Machine-learning estimates, not calculations

Q: What does ML-HSE06 give for Ni on Y's site next to interstitial Fe in cubic Y2O3 (space group Ia-3) (remark: shallow levels aren't counted)?
A: The ε(-1/-2) referenced to the valence band edge is 4.6 eV.